Learned estimates of DFT results (not calculations).

Task: estimate the ML-r2SCAN+rVV10 result for monoclinic NaAg2ErI6 (space group C2, no. 5).
Answer: total (electronic + ionic) dielectric constant 7.8

Task: estimate the ML-r2SCAN and r2SCAN+rVV10 result for cubic Li3NbS4 (space group P-43m, no. 215).
Answer: total (electronic + ionic) dielectric constant 4.29

Q: What does ML-DFT (r2SCAN) give for KGaCr2O8 (space group C2/m)?
A: The total (electronic + ionic) dielectric constant is 7.5.

Q: What does ML-DFT (r2SCAN) give for monoclinic Lu12Ti10SiO39 (space group Pc, no. 7)?
A: The total (electronic + ionic) dielectric constant is 27.7.

Q: What does ML-r2SCAN and r2SCAN+rVV10 give for orthorhombic YBTe3 (space group Ama2, no. 40)?
A: The total (electronic + ionic) dielectric constant is 10.4.

Task: estimate the ML-r2SCAN and HSE06 result for orthorhombic SrNi3O4 (space group Cmmm, no. 65).
Answer: total (electronic + ionic) dielectric constant 12.7

Task: estimate the ML-DFT (r2SCAN) result for triclinic ZnScGaTiO6 (space group P-1, no. 2).
Answer: total (electronic + ionic) dielectric constant 18.8

Q: What does ML-r2SCAN+U, with PBEsol+U's ε∞ give for cubic AgDyCu6O8 (space group Pm-3, no. 200)?
A: The total (electronic + ionic) dielectric constant is 16.4.

Q: What does ML-DFT (r2SCAN) give for monoclinic NiSiS5 (space group C2/m, no. 12)?
A: The total (electronic + ionic) dielectric constant is 9.4.

Task: estimate the ML-r2SCAN and r2SCAN+rVV10 result for tetragonal Cs2Yb2BiAs (space group P4mm, no. 99).
Answer: total (electronic + ionic) dielectric constant 12.4

Q: What does ML-r2SCAN and r2SCAN+rVV10 give for monoclinic CaNa2SnSe4 (space group Cm, no. 8)?
A: The total (electronic + ionic) dielectric constant is 10.4.

Task: estimate the ML-r2SCAN and r2SCAN+rVV10 result for Sr(OH)I (space group Fmm2).
Answer: total (electronic + ionic) dielectric constant 7.5

Q: What does ML-HSEsol give for tetragonal MgAl2SnP4 (space group I-42m, no. 121)?
A: The total (electronic + ionic) dielectric constant is 9.9.

Q: What does ML-DFT (r2SCAN) give for monoclinic K2MgSiTe2S2 (space group P2_1, no. 4)?
A: The total (electronic + ionic) dielectric constant is 7.9.

Task: estimate the ML-DFT (r2SCAN) result for rhombohedral Hf4Mg3ZnO12 (space group R3c, no. 161).
Answer: total (electronic + ionic) dielectric constant 18.4

Q: What does ML-r2SCAN+U and HSE06 give for orthorhombic SrY7HfV8O26 (space group Pnma, no. 62)?
A: The total (electronic + ionic) dielectric constant is 22.0.

Task: estimate the ML-r2SCAN+U, with HSE06's ε∞ result for monoclinic NaBiFeNbO6 (space group P2_1/c, no. 14).
Answer: total (electronic + ionic) dielectric constant 48.2

Task: estimate the ML-r2SCAN and r2SCAN+rVV10 result for triclinic KPaAgPbCl9 (space group P-1, no. 2).
Answer: total (electronic + ionic) dielectric constant 9.6

Q: What does ML-r2SCAN+U and HSE06 give for trigonal AgCoMnF6 (space group P-31c, no. 163)?
A: The total (electronic + ionic) dielectric constant is 6.00.

Q: What does ML-r2SCAN+U and HSE06 give for rhombohedral FeMo2O4F4 (space group R3, no. 146)?
A: The total (electronic + ionic) dielectric constant is 10.0.

Task: estimate the ML-r2SCAN+U and HSE06 result for monoclinic Sm2SnTiO6 (space group P2_1/c, no. 14).
Answer: total (electronic + ionic) dielectric constant 38.6

Task: estimate the ML-DFT (r2SCAN) result for cubic La2Th2O7 (space group Fd-3m, no. 227).
Answer: total (electronic + ionic) dielectric constant 22.8

Q: What does ML-r2SCAN and r2SCAN+rVV10 give for orthorhombic CsAl2(PO4)2(OH)·4H2O (space group Pba2, no. 32)?
A: The total (electronic + ionic) dielectric constant is 5.99.

Task: estimate the ML-r2SCAN+U and HSE06 result for monoclinic manganese(II) metavanadate (MnV2O6) (space group C2/m, no. 12).
Answer: total (electronic + ionic) dielectric constant 19.2